Calculated results with some random noise added

According to approximate HSE06, Al on Hf's site next to Sn on Hf's site in monoclinic HfO2 has a location of ε(0/-1) above the valence band edge of 0.79 eV.